Neural-network predictions for materials that may not exist

[ML-r2SCAN+D3] amorphous germanium-phosphorus-selenium-sulfur (4 at.% Ge, 37 at.% P, 47 at.% Se and 12 at.% S) (remark: a learned potential made the glass): formation energy E_f = -0.1 eV atom⁻¹
[ML-DFT-r2SCAN] a-Ti-Ge-La-O (cation ratio Ti:Ge:La = 44:34:22) (remark: a learned potential made the glass): formation energy E_f = -2.9 eV atom⁻¹
[ML-r2SCAN+D3] amorphous germanium-sulfur (11 at.% Ge and 89 at.% S) (remark: a learned potential made the glass): formation energy E_f = -0.1 eV atom⁻¹
[ML-r2SCAN+D3] amorphous gallium-germanium-antimony-tellurium (11 at.% Ga, 17 at.% Ge, 15 at.% Sb and 57 at.% Te) (remark: a learned potential made the glass): formation energy E_f = -0.1 eV atom⁻¹
[ML-DFT-r2SCAN] a-Si24.1Al13.6O49.9N12.5 (remark: a learned potential made the glass): formation energy E_f = -2.5 eV atom⁻¹
[ML-r2SCAN+D3] amorphous gallium-silicon-arsenic-tellurium (7 at.% Ga, 44 at.% Si, 13 at.% As and 36 at.% Te) (remark: a learned potential made the glass): formation energy E_f = 0.0 eV atom⁻¹
[ML-DFT-r2SCAN] a-Si-Ta-Mg-Sc-O (cation ratio Si:Ta:Mg:Sc = 41:37:11:11) (remark: a learned potential made the glass): formation energy E_f = -3.0 eV atom⁻¹
[ML-DFT-r2SCAN] a-Mg-Si-Ti-O (cation ratio Mg:Si:Ti = 67:27:6) (remark: a learned potential made the glass): formation energy E_f = -2.9 eV atom⁻¹
[ML-r2SCAN+D3] amorphous arsenic-tellurium-sulfur (28 at.% As, 13 at.% Te and 59 at.% S) (remark: a learned potential made the glass): formation energy E_f = 0.0 eV atom⁻¹
[ML-r2SCAN+D3] amorphous Ge31As3Te66 (remark: a learned potential made the glass): formation energy E_f = 0.1 eV atom⁻¹
[ML-r2SCAN+D3] amorphous Ga21Se67S12 (remark: a learned potential made the glass): formation energy E_f = -0.2 eV atom⁻¹
[ML-DFT-r2SCAN] a-Si-Al-Ta-Ti-O (cation ratio Si:Al:Ta:Ti = 53:24:17:6) (remark: a learned potential made the glass): formation energy E_f = -3.0 eV atom⁻¹
[ML-DFT-r2SCAN] amorphous Sb95Ti5 oxynitride with 12% N (remark: a learned potential made the glass): formation energy E_f = -1.6 eV atom⁻¹
[ML-DFT-r2SCAN] amorphous Ta55As45 oxide (remark: a learned potential made the glass): formation energy E_f = -2.5 eV atom⁻¹
[ML-DFT-r2SCAN] a-Si-Sr-Y-O (cation ratio Si:Sr:Y = 43:31:26) (remark: a learned potential made the glass): formation energy E_f = -3.3 eV atom⁻¹
[ML-r2SCAN+D3] amorphous Sb27Te73 (remark: a learned potential made the glass): formation energy E_f = 0.0 eV atom⁻¹
[ML-DFT-r2SCAN] amorphous Si52Sr48 oxynitride with 39% N (remark: a learned potential made the glass): formation energy E_f = -2.4 eV atom⁻¹
[ML-r2SCAN+D3] amorphous germanium-antimony-tellurium (21 at.% Ge, 23 at.% Sb and 56 at.% Te) (remark: a learned potential made the glass): formation energy E_f = 0.0 eV atom⁻¹
[ML-r2SCAN+D3] amorphous Ge31Se47Te22 (remark: a learned potential made the glass): formation energy E_f = -0.1 eV atom⁻¹
[ML-r2SCAN+D3] amorphous silicon-tellurium-sulfur (20 at.% Si, 75 at.% Te and 5 at.% S) (remark: a learned potential made the glass): formation energy E_f = 0.0 eV atom⁻¹
[ML-DFT-r2SCAN] amorphous Ta47Sb35Ba18 oxide (remark: a learned potential made the glass): formation energy E_f = -2.6 eV atom⁻¹
[ML-DFT-r2SCAN] a-Sc-Si-Sr-Y-O (cation ratio Sc:Si:Sr:Y = 60:30:6:4) (remark: a learned potential made the glass): formation energy E_f = -3.4 eV atom⁻¹
[ML-r2SCAN+D3] amorphous silicon-tellurium (8 at.% Si and 92 at.% Te) (remark: a learned potential made the glass): formation energy E_f = 0.1 eV atom⁻¹
[ML-r2SCAN+D3] amorphous germanium-tellurium (18 at.% Ge and 82 at.% Te) (remark: a learned potential made the glass): formation energy E_f = 0.1 eV atom⁻¹